triclinic Na4Pa2TaNbN8 (P-1); ML-r²SCAN; hole effective mass along c 3.5 mₑ